Output of a DFT surrogate for possibly hypothetical materials (not calculations):

crystal	symmetry	system	theory	remark	result
In0.625Ga0.375As/Al0.5Ga0.5P0.25Sb0.75 on InAs(001)	-	-	ML-HSE06 + spin-orbit coupling	this method failed a lab check	hole barrier from the first layer into the second -0.17 eV
Nd2O2S	I4/mmm	-	ML-DFT-HSE06	-	static dielectric constant 20.8
MgSc2	P6/mmm	neutral Mg vacancy, Mg-rich	ML-DFT-r2SCAN	-	formation energy 1.54 eV
AgTaO3/La0.5Y0.5ScO3, strained to La0.5Bi0.5Al0.25Sc0.75O3 (001)	-	-	an ML model of a dielectric-dependent hybrid + spin-orbit coupling	this method failed a lab check	hole barrier from the first layer into the second 0.69 eV
P4/mbm RbAlF4(001) on P4/nmm SrHBr(001)	-	-	ML-r²SCAN+rVV10	this method failed a lab check	work of separation 0.12 J/m²
Pt2SnS6	C2/m	H interstitial	ML-r²SCAN+rVV10 with HSE06 band edges	further charges may be stable	transition level above valence band (+1/0) 1.27 eV
K3Ce3ZrS8	R-3m	-	ML-DFT-r2SCAN	-	mean linear thermal expansion at 300 K 15.8 ppm/K
NbN	P-6m2	-	ML-DFT-r2SCAN	-	mean linear thermal expansion at 300 K 4.4 ppm/K
GaP0.5Sb0.5/CdS on Al0.8125Ga0.1875P(001)	-	-	ML-HSE06 + spin-orbit coupling	this method failed a lab check	electron barrier from the first layer into the second -0.63 eV
NaGaThCl6	P42nm	-	ML-r²SCAN+rVV10	-	electron effective mass 15.6 electron masses
SrI2	P42/mnm	-	ML-DFT-HSE06	-	electronic permittivity 3.22
FeAs2	C2/m	-	ML-DFT-r2SCAN	-	plasma frequency 2.29 eV